None of the values below was calculated or measured; each is a machine-learned estimate of what the named method would yield. Some random noise has been added.

ML-estimated HSE binding energy E<sub>b</sub> for neutral defects (energy cost of separating the pair) for the Be-Zn pair (Be<sub>B</sub>–Zn<sub>i</sub>) in cubic boron arsenide: 2.6 eV.
Note that the ML-estimated HSE trapping energy (energy released when the neutral cluster binds one more neutral interstitial) for an interstitial Hf atom trapped by a complex of one vacancy and three C on adjoining lattice sites in diamond cubic Si (Fd-3m) is 6.3 eV.
Checked the ML-estimated HSE binding energy (positive if they attract) (between neutral defects) for the vanadium interstitial neighboring a substitutional Ag atom in silicon-I and got about 2.04 eV.
The entry for one Ga atom in place of a host Si atom where LaGa2 meets Si(001) (remark: an idealized interface) records the ML-estimated r²SCAN segregation energy (dopant energy at the best interface site minus that inside the semiconductor) as -0.9 eV.
In the case of a nearest-neighbor Au_Ge–Se_O pair in α-quartz germanium(IV) oxide (P3_121), the binding energy (positive if they attract) (between neutral defects) from ML-estimated HSE is 1.94 eV.
ML-estimated HSE puts the total neutral-cluster binding energy for a vacancy whose nearest neighbours include one B and three Be in germanium at about 1.85 eV.
For the complex binding energy (neutral pair from neutral constituents, isolated defects minus complex) of Cl on Se's site next to F on Se's site in 2H-WSe2 (P63/mmc), ML-estimated HSE yields about 0.6 eV.
ML-estimated HSE puts the pairing energy (neutral defects, energy released on pairing) for the P-Nb pair (P_Si–Nb_Si) in 3C-SiC at 1.2 eV.
Modelling RuAl(110) deposited over 7.7e14 Cl atoms per square centimetre on spinel-structured MgAl2O4(001) (remark: this method failed a lab check: a work of adhesion's change between two substrates) with ML-estimated r²SCAN+rVV10, one finds that the relaxed work of adhesion is about 0.37 J/m2.
The ML-estimated r²SCAN+rVV10 value of the impurity-modified work of separation for Au(111) on Ta-terminated ε-Fe2N-structured Ta2N(0001) with a sheet density of 4.1e14 H atoms per cm² where the two meet (remark: this method has passed no lab check, and failed one on pairs that react) is about 3.0 J/m2.
The ML-estimated HSE value of the pair binding energy (energy released on pairing) for neutral defects for the V_Ge–Cd_Ge complex in quartz-type GeO₂ is 4.18 eV.
What does ML-estimated HSE give for the association energy (neutral defects, energy released on pairing) of an interstitial H atom adjacent to an interstitial Zr atom in tungstenite (WS<sub>2</sub>) (P6<sub>3</sub>/mmc, #194)? about 0.78 eV.
